Crystal, Symmetry, System, Functional, Remark, Result
ZrTaNCo, F-43m, -, ML-r²SCAN, -, shear modulus 105 GPa
"SrSn0.5Hf0.5O3/BaGeO3 heterojunction, (001) orientation, at the in-plane lattice constant of PrScO3", -, -, an ML model of a dielectric-dependent hybrid + SOC, this method failed a lab check, valence band offset E_v(SrHf0.5Sn0.5O3) − E_v(BaGeO3) -0.77 eV
"amorphous arsenic-antimony-selenium (39 at.% As, 26 at.% Sb and 35 at.% Se)", -, -, ML-r2SCAN with HSE06's shift, a learned potential made the glass; this method failed a lab check, predicted Tauc gap 0.93 eV
Au5Ti7Os6, P4/mmm, (001) surface, ML-r2SCAN+rVV10, -, surface energy per unit area 1.32 J/m^2
a-(Al0.83B0.17)2O3, -, -, ML-r2SCAN+rVV10, a learned potential made the glass, elastic modulus (E) 146 GPa
C10H6O4, P2_1/c, (100) surface, ML-r²SCAN, -, surface energy per unit area 0.12 J/m^2
La3YO6, Cm, -, "ML-r2SCAN, quasi-harmonic to first order", -, α_V/3 at room temperature (r2SCAN) 8.3 ppm/K
P-3m1 La2O3(0001) on F-43m ZnTe(100), -, -, ML-r2SCAN+rVV10, this method failed a lab check, work of separation per unit area 0.72 J/m^2
LaCaAu4In2, R-3m, -, ML-r²SCAN, -, bulk modulus K 72 GPa
LaH2/AlGaAs2(001) contact, -, -, ML-r²SCAN, -, interfacial energy -0.78 J/m^2
Zr3B28, P1, -, ML-r²SCAN, -, formation enthalpy -0.24 eV/atom
CaMoO4, I41/a, "interstitial Na, in the growth that favours it most", ML-r2SCAN with HSE06 band edges, further charges may be stable, energy of defect formation with the Fermi level at the gap centre 0.62 eV
Ba4Ge3PtO11, Amm2, "(001) surface, from the bulk band edges", ML-r²SCAN, -, ionization energy 3.20 eV
CsTmS2, P6_3/mmc, "neutral Tm vacancy defect, under thulium-rich conditions", ML-r2SCAN+rVV10, -, formation enthalpy 10.11 eV
β-Ga2O3/β-Al1.5In0.5O3 on β-Al1.25Ga0.75O3(010), -, -, an ML model of a dielectric-dependent hybrid + SOC, this method failed a lab check, valence band offset E_v(β-Ga2O3) − E_v(β-Al1.5In0.5O3) 0.20 eV
Pr2ScIrO6, I4/mmm, "O vacancy hopping, ion charge: -2, path: the easiest", ML-r2SCAN on a learned potential's paths, -, migration barrier 1.11 eV
CuSb2TeS3, R-3m, -, ML-r2SCAN+rVV10, -, bare plasma frequency ω_pl 1.91 eV
B3AlN4, Pm, "neutral N vacancy defect, under nitrogen-rich conditions", ML-r²SCAN, -, formation enthalpy 6.10 eV
Bi(0001)/Hf-terminated aluminium diboride-type HfB2(0001), -, -, ML-r2SCAN+rVV10, this method failed a lab check, interface separation energy 1.73 J/m^2
PrZrO2N, P21/c, -, "ML-r2SCAN, with HSE06's ε∞", -, static k value 40.2
MgAu9Zn2, P4/mmm, -, ML-r²SCAN, -, bare plasma frequency ω_pl 7.29 eV
HfTiO4, P-1, Nb substituting for Ti, ML-r2SCAN with HSE06 band edges, further charges may be stable, charge-state transition level (0/+) referenced to the VBM 3.94 eV
1L MoSi2N4 on a Nb(110) electrode, -, -, ML-r2SCAN+rVV10, -, energy per unit area to separate the interface into unrelaxed slabs 0.49 J/m^2
Sc5Si3/AlGaAs2(110) contact, -, -, ML-r²SCAN, -, interfacial energy -0.29 J/m^2